compound; space group; functional; remark; result
Pn-3m SiC2N4(111) on P63/mmc WSe2(0001), fit 2; -; ML-r²SCAN+rVV10 with HSE06 band edges; -; conduction offset (film less substrate) 3.05 eV
Ta6ZnS2; P-62m; ML-r2SCAN; -; colour CIELAB (L*) 79.6
Sr2Y3Al13P8; R3m; ML-r2SCAN; -; reflectance (633 nm) 42.4 %
RaF2; Fm-3m; ML-r²SCAN shifted to the HSE06 gap; -; efficiency of an ideal solar cell 0.5 μm thick by direct absorption 0.1 %
CoGaCrO4; C2; ML-r²SCAN+U; -; hole density of states mass 7.4 m_e
Nb3Pb/GaN(10-10) metal-semiconductor junction; -; ML-r²SCAN with HSE06 band edges; this method failed a lab check; hole barrier 2.32 eV
Ba4SrGa2Te8Se2; P3; ML-r²SCAN and r²SCAN+rVV10; -; ionic permittivity 7.1
K2BaCuSb4Se8; P1; ML-r²SCAN+rVV10; -; bulk over shear modulus 2.15
YHfNi6; P4/mmm; ML-r2SCAN; -; elastic constant (C44) 90.1 GPa
AlAg2Zn6; Immm; ML-r2SCAN; -; permittivity at 633 nm (ε1) -21.9
InMnTe2I; C2/m; ML-r²SCAN+rVV10 shifted to the HSE06 gap; -; onset of direct absorption at 10 per μm 2.45 eV
Ba2NiScN3; Pmc21; ML-r2SCAN; -; lead of parallel spins over the best other order -12 meV per magnetic atom
RbPd2I5; Imma; ML-r²SCAN shifted to the HSE06 gap; -; refractive index at long wavelengths 2.42
CuZrIr4; F-43m; ML-r2SCAN; -; permittivity at 633 nm (ε2) 37.7
Mn3Zn9SiTc2Rh; P4/mmm; ML-r2SCAN; -; universal anisotropy index 1.48
Ba2CaAs2; Ibam; ML-r²SCAN+rVV10 and r²SCAN; -; hole Frohlich coupling 1.71